Surrogate-model predictions

rutile GeO2 (P42/mnm), calcium substituting for germanium next to a Sb_Ge substitution by estimated HSE06 (remark: shallow levels aren't counted) -> transition level above valence band (+1/0) 0.65 eV
rock-salt MgO, one Ag atom in place of a host Mg atom in the first coordination shell of the Na_Mg substitutional defect by ML-HSE06 (remark: shallow levels aren't counted) -> distance of the 0/-1 level below the conduction band 5.37 eV
diamond cubic Si (Fd-3m), Ag on Si's site next to Te on Si's site by ML-estimated HSE06 -> binding energy (attraction positive) for Ag_Si(-1) + Te_Si(0) → Ag_Si–Te_Si(-1) 2.16 eV
wurtzite AlN (P63mc), C at an interstitial site immediately neighbouring an interstitial Cl atom by estimated HSE06 -> stabilization energy of the pair in C_i(+4) + Cl_i(+1) → C_i–Cl_i(+5) -1.62 eV